# Machine-learning estimates for known or invented materials

Task: estimate the ML-r2SCAN+rVV10 shifted to the HSE06 gap result for tetragonal Na2Sn(SH)6 (P-42_1m, No. 113).
Answer: optical birefringence (λ → ∞) 0.0211

Q: What does ML-r2SCAN shifted to the HSE06 gap give for orthorhombic Y3AlS6 (Immm, No. 71)?
A: The optical birefringence (λ → ∞) is 0.028.

Q: What does ML-r2SCAN+U shifted to the HSE06 gap give for orthorhombic Ag4MnSbO6 (Pcca, No. 54)?
A: The optical birefringence (λ → ∞) is 0.103.

Q: What does ML-r2SCAN+rVV10 shifted to the HSE06 gap give for monoclinic C6H4Cl3B (P2_1, No. 4)?
A: The optical birefringence (λ → ∞) is 0.258.

Task: estimate the ML-r2SCAN shifted to the HSE06 gap result for LaMo2SbO9 (C2/c).
Answer: optical birefringence (λ → ∞) 0.039

Q: What does ML-r2SCAN shifted to the HSE06 gap give for rhombohedral TlNa(BF4)2 (R-3, No. 148)?
A: The optical birefringence (λ → ∞) is 0.0020.

Task: estimate the ML-r2SCAN shifted to the HSE06 gap result for NbAsO5 (P4/n).
Answer: optical birefringence (λ → ∞) 0.070

Task: estimate the ML-r2SCAN+rVV10 shifted to the HSE06 gap result for triclinic Rb3Tl5Br4Cl4 (P-1, No. 2).
Answer: optical birefringence (λ → ∞) 0.032

Task: estimate the ML-r2SCAN+rVV10 shifted to the HSE06 gap result for C13H9BCl3N (P-1).
Answer: optical birefringence (λ → ∞) 0.56

Q: What does ML-r2SCAN+U shifted to the HSE06 gap give for triclinic KRa2Mg2F9 (P-1, No. 2)?
A: The optical birefringence (λ → ∞) is 0.0036.

Task: estimate the ML-r2SCAN+rVV10 shifted to the HSE06 gap result for orthorhombic SnCl4·2H2O (Pbcn, No. 60).
Answer: optical birefringence (λ → ∞) 0.039

Q: What does ML-r2SCAN shifted to the HSE06 gap give for LiAl5Se8 (P-42m)?
A: The optical birefringence (λ → ∞) is 0.0168.